Estimates, from a fitted model

# ML-estimated volume per atom V₀ [Å³]; ML-estimated polycrystalline Young's modulus [gigapascals]; ML-estimated enthalpy of formation from the elements [eV/atom]
Cs0.05Rb0.95Na2Si17: 20.1, 113, -0.05
SrSbClO2: 19.06, 59, -2.32
Ba3Br2O2: 27.4, 46.7, -2.89
La2Cr4GaAgO17: 14.22, 71, -2.17
In0.2Pd0.8Se: 20.1, 62, -0.42
PbRuClO4: 16.32, 44.1, -1.05
Cs3Ge5Cl3F10: 22.6, 21.9, -2.23
Fe2Y2SrO7: 12.33, 189, -2.92
CaH6O6N4: 10.06, 28.8, -0.72
Mo3VBa3N3: 19.46, 100, -0.65
W6Fe2In3Na5O28: 11.93, 121, -2.14
Cs5Si0.95Sn0.05As3: 38.9, 16.8, -0.57
MoAl2TmO6: 10.44, 252, -3.17
Sr0.9Ba2.1Fe2Si3O12 (space group I4_1/a): 13.95, 112, -2.92
RbNaP2H2O7: 13.18, 41.9, -2.21
Fe2Si3O3: 12.29, 205, -1.38
CuDy3SiS7: 19.89, 98, -1.74
Rb4GeSb6 (space group P-3): 39.8, 21.9, -0.38
Sr2FeRuO6: 12.15, 177, -2.26
Tl3Sb3W2S10: 25.5, 30.0, -0.45
TbKSiSe4: 27.9, 34.3, -1.43
NaKH2As2O7: 13.32, 47.1, -1.62
C6Cl5Cu6H15N: 12.08, 24.0, -0.22
H2Se3OF12: 13.72, 18.8, -1.62